Estimated by a model fitted to DFT

C2/m CuAl(001) on F-43m AlAs(100) by ML-r2SCAN+rVV10 (remark: this method failed a lab check: work of separation) => work of separation 1.8 J/m²
VB₂ (10-11) deposited on NiS (10-11) by ML-r2SCAN+rVV10 => work of separation 2.1 J/m²
CoAl (110) deposited on GaAs (111)B by ML-r2SCAN+rVV10 (remark: this method failed a lab check: work of separation) => work of separation 2 J/m²
tetragonal MoO₂ (001) deposited on YIr₂ (100) by ML-r2SCAN+rVV10 => work of separation 2.33 J/m²
Pcca BiGaO3(001) on P42/nmc HfO2(100) by ML-r2SCAN+rVV10 => work of separation 1.68 J/m²
Mo₃Ga (111) deposited on AuZn (111) by ML-r2SCAN+rVV10 => work of separation 3.39 J/m²
Cr₃Si (100) deposited on AgLaOS (001) by ML-r2SCAN+rVV10 (remark: this method failed a lab check: work of separation) => work of separation 2.42 J/m²
Sb(0001) on TaN-ended TaN(10−11) (tungsten carbide structure) by ML-r2SCAN+rVV10 (remark: this method has passed no lab check, and failed one on pairs that react) => work of separation 1.47 J/m²
Au (111) coating on ZnTiO₃ (10−14) by ML-r2SCAN+rVV10 (remark: this method failed a lab check: a work of adhesion's change between two substrates) => work of separation 0.73 J/m²
NaCl (100) deposited on AlInN₂ (110) [wurtzite (10-10)] by ML-r2SCAN+rVV10 => work of separation 0.63 J/m²
YB₄ (001) deposited on KAlF₄ (001) by ML-r2SCAN+rVV10 (remark: this method failed a lab check: work of separation) => work of separation 1.27 J/m²
P4/mmm CoPt(001) on C2/c BiVO4(010) by ML-r2SCAN+rVV10 (remark: this method failed a lab check: work of separation) => work of separation 1.67 J/m²
Mo₂C (111) deposited on Ni₃Si (100) by ML-r2SCAN+rVV10 => work of separation 4.72 J/m²
Ti₅Se₄ (100) deposited on ZnO₂H₂ (001) by ML-r2SCAN+rVV10 (remark: this method failed a lab check: work of separation) => work of separation 0.89 J/m²
P63/mmc C(0001) on R-3m Bi4Te3(10-14) by ML-r2SCAN+rVV10 (remark: this method failed a lab check: work of separation) => work of separation 0.26 J/m²
Ta (110) deposited on CaSnF₆ (01-12) by ML-r2SCAN+rVV10 (remark: this method failed a lab check: work of separation) => work of separation 1.59 J/m²